| Formula | Symmetry | Functional | Result |
|---|---|---|---|
| TaCo6Ge4 | Cm | ML-r2SCAN | Drude plasma energy ħΩ_p 1.6 eV |
| hexagonal Ir2Ni3Si | P6_3/mmc, #194 | ML-r2SCAN | Drude plasma energy ħΩ_p 3.8 eV |
| tetragonal Y2RhGaSb | P4/mmm, #123 | ML-r²SCAN+rVV10 | Drude plasma energy ħΩ_p 3.8 eV |
| tetragonal Sr2Ag7In12 | I4/mcm, #140 | ML-r2SCAN | Drude plasma energy ħΩ_p 4.0 eV |
| AgGa12Bi3 | P4/mmm | ML-r2SCAN | Drude plasma energy ħΩ_p 6.7 eV |
| tetragonal Ba8Mg4Ni3Ag9 | P4/mmm, #123 | ML-r2SCAN | Drude plasma energy ħΩ_p 2.8 eV |
| monoclinic Mg20Ni6Pd9 | P2, #3 | ML-r2SCAN | Drude plasma energy ħΩ_p 3.8 eV |
| CaMg14Ga | Amm2 | ML-r2SCAN | Drude plasma energy ħΩ_p 4.8 eV |
| hexagonal Y20CuGe6Te2As8 | P-62m, #189 | ML-r2SCAN | Drude plasma energy ħΩ_p 1.8 eV |
| orthorhombic Fe3Pt | Cmcm, #63 | ML-r2SCAN | Drude plasma energy ħΩ_p 5.7 eV |
| Zr4CuSnC2 | P21/m | ML-r2SCAN | Drude plasma energy ħΩ_p 3.1 eV |
| monoclinic AcNdSi2Ge2 | C2/m, #12 | ML-r2SCAN | Drude plasma energy ħΩ_p 3.8 eV |
| monoclinic YMg2Zn12Ni3 | Pm, #6 | ML-r2SCAN | Drude plasma energy ħΩ_p 4.0 eV |
| monoclinic V2CrPt8 | C2/m, #12 | ML-r2SCAN | Drude plasma energy ħΩ_p 2.5 eV |
| cubic ZrFeIrGa | F-43m, #216 | ML-r2SCAN | Drude plasma energy ħΩ_p 1.6 eV |
| Mn3Ni4Zn2 | P-3m1 | ML-r2SCAN | Drude plasma energy ħΩ_p 5.1 eV |
| tetragonal Pt6ZnO | P4/mbm, #127 | ML-r2SCAN | Drude plasma energy ħΩ_p 4.2 eV |
| Sc8Hf | Cm | ML-r2SCAN | Drude plasma energy ħΩ_p 1.9 eV |
| HfCo4Rh | F-43m | ML-r2SCAN | Drude plasma energy ħΩ_p 3.4 eV |
| SrNaLa2Te4 | P2/m | ML-r²SCAN+rVV10 | Drude plasma energy ħΩ_p 2.7 eV |
| hexagonal CaSc2Si6 | P6/mmm, #191 | ML-r2SCAN | Drude plasma energy ħΩ_p 5.6 eV |
| SrCa2YS4 | P2/m | ML-r2SCAN | Drude plasma energy ħΩ_p 3.5 eV |
| Sc2As | Pnma | ML-r2SCAN | Drude plasma energy ħΩ_p 1.9 eV |
| rhombohedral PbBSe | R-3m, #166 | ML-r²SCAN+rVV10, from the Fermi surface | direction-averaged plasma frequency 2.4 eV |
| hexagonal Hf9Mo4B | P6_3/mmc, #194 | ML-r²SCAN+rVV10 | Drude plasma energy ħΩ_p 1.8 eV |
| trigonal titanium ditelluride (TiTe2) | P-3m1, #164 | ML-r²SCAN, from the Fermi surface | direction-averaged plasma frequency 2.8 eV |
| tetragonal Zn3AgSb6Pb3 | I4/mcm, #140 | ML-r2SCAN | Drude plasma energy ħΩ_p 3.5 eV |
| orthorhombic Ge2Te2Se | Cmc2_1, #36 | ML-r²SCAN+rVV10 | Drude plasma energy ħΩ_p 3.3 eV |
| rhombohedral Tb2Al3V3Co2 | R3m, #160 | ML-r2SCAN | Drude plasma energy ħΩ_p 1.3 eV |
| tetragonal ZrMnGa5 | P4/mmm, #123 | ML-r2SCAN | Drude plasma energy ħΩ_p 3.5 eV |
| hexagonal Ca5Al3Fe3Si6Pd | P-6, #174 | ML-r2SCAN | Drude plasma energy ħΩ_p 1.7 eV |
| monoclinic Ca2IrGe2 | C2/m, #12 | ML-r2SCAN | Drude plasma energy ħΩ_p 2.9 eV |